Neural-network predictions for possibly hypothetical materials (not first-principles results):

- amorphous Si97Al3 oxynitride with 31% N: ML-DFT-r2SCAN (remark: a learned potential made the glass) energy of formation (E_form) -2.23 eV atom⁻¹
- Bi2Se2S [Pnnm]: ML-r2SCAN+rVV10 isotope-pure κ_ph at room temperature, averaged over directions (BTE, r2SCAN) 1.23 W/(m·K)
- Mg2SnSe3F2 [Pnma]: ML-r2SCAN and r2SCAN+rVV10 total (electronic + ionic) dielectric constant 10.3
- Y [Im-3m], dilute Ba solute: ML-DFT-r2SCAN solution energy referenced to the solute's elemental chemical potential 1.02 eV
- Cu2O3 [C2/m]: ML-DFT-r2SCAN predicted bandgap energy 0.05 eV
- CuAu(101) on NaF(110) (rock salt structure): ML-r2SCAN+rVV10 with HSE06 band edges n-SBH 3.90 eV
- amorphous Si67B24Co9 oxynitride with 47% N: ML-r2SCAN with HSE06's shift (remark: a learned potential made the glass; this method failed a lab check) predicted optical band gap E_g from the Tauc plot 4.27 eV
- MAX-phase Ti2GaN(0001) deposited on trigonal Ge2As2Te5(0001): ML-r2SCAN+rVV10 with HSE06 band edges (remark: this method failed a lab check) n-SBH -0.07 eV